Within ML-DFT (r2SCAN), LaCu₄Sn [F-43m, cubic] is found to have an intrinsic resistivity at 300 K of 42.6 μΩ cm.
Sr₄Cd₃Tl [I4/mmm, tetragonal] was studied in ML-DFT-PBEsol, where its intrinsic resistivity at 300 K equals 32.6 μΩ cm.
Within ML-DFT (r2SCAN), Li₂BOs₉ [Amm2, orthorhombic] is found to have an intrinsic resistivity at 300 K of 31.9 μΩ cm.
Within ML-DFT (r2SCAN), Y₂CuSb₄ [P-4m2, tetragonal] is found to have an intrinsic resistivity at 300 K of 22.9 μΩ cm.
Within ML-DFT (r2SCAN), W2N [Pmmn] is found to have an intrinsic resistivity at 300 K of 20.4 μΩ cm.
Within ML-DFT-PBEsol, ordered Al₀.₅Ga₀.₅ [Fd-3m, cubic] is found to have an intrinsic resistivity at 300 K of 5.7 μΩ cm.
YCu4Ag [F-43m] was studied in ML-DFT (r2SCAN), where its intrinsic resistivity at 300 K equals 23.7 μΩ cm.
Within ML-DFT-PBEsol, La₆YGa₂ [C2/m, monoclinic] is found to have an intrinsic resistivity at 300 K of 154 μΩ cm.
La3Ga2Al [P4/mmm] was studied in ML-DFT (r2SCAN), where its intrinsic resistivity at 300 K equals 54 μΩ cm.
Mg₆In₄CuRh [Imm2, orthorhombic] was studied in ML-DFT (r2SCAN), where its intrinsic resistivity at 300 K equals 16.4 μΩ cm.
Within ML-DFT (r2SCAN), GaP₆ [P6/mmm, hexagonal] is found to have an intrinsic resistivity at 300 K of 35.8 μΩ cm.
Within ML-DFT (r2SCAN), YNiHf [P-62m, hexagonal] is found to have an intrinsic resistivity at 300 K of 100 μΩ cm.
BaCuGe [P2₁3, cubic] was studied in ML-DFT-PBEsol, where its intrinsic resistivity at 300 K equals 100 μΩ cm.
Within ML-DFT-PBEsol, Ni₆ZnGa [P1, triclinic] is found to have an intrinsic resistivity at 300 K of 10.2 μΩ cm.
Within ML-DFT (r2SCAN), CaIrZnGa [Amm2] is found to have an intrinsic resistivity at 300 K of 29.6 μΩ cm.
Within ML-PBEsol + SOC, Ca₈As₉Au₆ [Pm, monoclinic] is found to have an intrinsic resistivity at 300 K of 96 μΩ cm.